RbRh3S5 (C2/m), Rh vacancy | ML-HSE06 hybrid DFT (remark: further charges may be stable) | transition level above valence band (0/-1) 0.56 eV
monoclinic Zn₃Te₂Se (Cc), Li replacing Zn | ML-r2SCAN+rVV10 with HSE06 band edges (remark: further charges may be stable) | transition level above valence band (0/-1) 0.04 eV
cubic NbCu₃S₄ (P4̄3m), H interstitial | ML-r2SCAN with HSE06 band edges (remark: further charges may be stable) | transition level above valence band (0/-1) 2.01 eV
orthorhombic SiP (Cmc2₁), Ge replacing P | ML-r2SCAN+rVV10 with HSE06 band edges (remark: further charges may be stable) | transition level above valence band (0/-1) 0.48 eV
triclinic C₁₀H₁₀N₄ (P1̄), N vacancy | ML-HSE06 hybrid DFT (remark: further charges may be stable) | transition level above valence band (0/-1) 3.01 eV
cubic HfCa₆O₈ (Fm3̄m), Li replacing Ca | ML-r2SCAN with HSE06 band edges (remark: further charges may be stable) | transition level above valence band (0/-1) 1.12 eV
monoclinic Ag₂Ga₄AsPS₄ (P2/c), Mg replacing Ga | ML-r2SCAN+rVV10 with HSE06 band edges (remark: further charges may be stable) | transition level above valence band (0/-1) 0.21 eV
orthorhombic GeS₂ (Fdd2), Mn replacing Ge | ML-HSE06 hybrid DFT (remark: further charges may be stable) | transition level above valence band (0/-1) 1.35 eV
monoclinic Pd₃Hg₃Ga₆Nb₂S₁₄ (P2₁), Pd-on-Nb antisite | ML-r2SCAN with HSE06 band edges (remark: further charges may be stable) | transition level above valence band (0/-1) 0.74 eV
trigonal ThNa₂As₂ (P3̄m1), As-on-Th antisite | ML-HSE06 hybrid DFT (remark: further charges may be stable) | transition level above valence band (0/-1) 0.97 eV
tetragonal CdMgSi₂P₄ (I4̄), O replacing P | ML-HSE06 hybrid DFT (remark: further charges may be stable) | transition level above valence band (0/-1) 1.50 eV
cubic Sr₂NF (Fd3̄m), C replacing N | ML-HSE06 hybrid DFT (remark: further charges may be stable) | transition level above valence band (0/-1) 1.96 eV